Surrogate-model predictions

surrogate r2SCAN+rVV10 predicts that NiAl (110)/Ta2O5 (111) (remark: this method failed a lab check: a work of adhesion's change between two substrates) has a work of separation of 1.03 J/m². surrogate r2SCAN+rVV10 gives the WSe2 (0001)/B (10-11) interface a work of separation of 0.76 J/m². surrogate r2SCAN+rVV10 gives La (001)/VB (101) (remark: this method has passed no lab check, and failed one on pairs that react) a work of separation of 2.8 J/m². surrogate r2SCAN+rVV10 gives the HfO2 (001) (Pbca)/TiS3 (001) interface a work of separation of 0.27 J/m². surrogate r2SCAN+rVV10 predicts that P-31c Ti3O(0001) on Pmmn Cu3Al(100) has a work of separation of 3.98 J/m². surrogate r2SCAN+rVV10 gives P4/mbm Nb3B2(100) on Pm-3m Sc3InN(110) a work of separation of 3.39 J/m². surrogate r2SCAN+rVV10 gives Fm-3m Au(111) on Pm-3n Nb3Sn(110) a work of separation of 4.1 J/m². surrogate r2SCAN+rVV10 predicts that Fm-3m MgSe(100) on I4/mmm BaO2(001) has a work of separation of 0.87 J/m². surrogate r2SCAN+rVV10 predicts that the TlInSe2 (100)/PrNbO4 (22-1) interface has a work of separation of 0.64 J/m². surrogate r2SCAN+rVV10 predicts that Fd-3m YRh2(111) on Cmcm HfGe2(010) has a work of separation of 3.37 J/m². surrogate r2SCAN+rVV10 gives the Zr (0001)/ScRh3 (110) interface a work of separation of 5.19 J/m². surrogate r2SCAN+rVV10 predicts that R-3m NaLuS2(10-14) on I-42m Ag2ZnSnS4(001) has a work of separation of 0.77 J/m². surrogate r2SCAN+rVV10 gives the RuGe (100)/Lu2Ti2O7 (100) interface a work of separation of 0.96 J/m². surrogate r2SCAN+rVV10 gives Ce (111)/MgO (001) (remark: this method failed a lab check: a work of adhesion's change between two substrates) a work of separation of 0.95 J/m². surrogate r2SCAN+rVV10 gives the Ta3B2 (100)/BaTiF6 (11-20) interface (remark: this method failed a lab check: work of separation) a work of separation of 1.12 J/m². surrogate r2SCAN+rVV10 gives the Bi (01-15)/FeB (001) interface a work of separation of 1.48 J/m².